ML estimates for real and hypothetical materials.

triclinic Mn23H30O9 [No. 1] by ML-DFT-HSE06 -> predicted energy gap 1.98 eV
monoclinic C2H7O8PSr [No. 14] by ML-DFT-HSE06 -> predicted energy gap 6.86 eV
monoclinic Cd5MnO6 [No. 12] by ML-DFT-HSE06 -> predicted energy gap 0.34 eV
Mg2BeCoO4 [C2/m] by ML-GW (G0W0@r2SCAN) -> predicted energy gap 3.75 eV
monoclinic InGeF7 [No. 4] by ML-DFT-HSE06 -> predicted energy gap 5.71 eV
triclinic Pb8S21 [No. 1] by ML-DFT-HSE06 -> predicted energy gap 1.42 eV
YThPaAs4 [I212121] by ML-DFT-HSE06 -> predicted energy gap 0.34 eV
tetragonal Ba4Sc3InSbO8 [No. 129] by ML-DFT-HSE06 -> predicted energy gap 0.00 eV
monoclinic MnFe2AsS8 [No. 15] by ML-DFT-HSE06 -> predicted energy gap 0.25 eV
monoclinic Ag2TiTe3O12 [No. 12] by ML-DFT-HSE06 -> predicted energy gap 2.46 eV
cubic La4BiMgTe2 [No. 227] by ML-DFT-HSE06 -> predicted energy gap 0.00 eV
Ca2ZrSnN4 [P2/m] by ML-DFT-HSE06 -> predicted energy gap 2.06 eV
monoclinic BaSnSiS4 [No. 11] by ML-DFT-HSE06 -> predicted energy gap 2.95 eV
Ti3As4 [I-43d] by ML-DFT-HSE06 -> predicted energy gap 0.00 eV
monoclinic titanium pyrophosphate (TiP2O7) [No. 14] by ML-DFT-HSE06 -> predicted energy gap 4.67 eV
tetragonal CoMgS2 [No. 115] by ML-DFT-HSE06 -> predicted energy gap 3.15 eV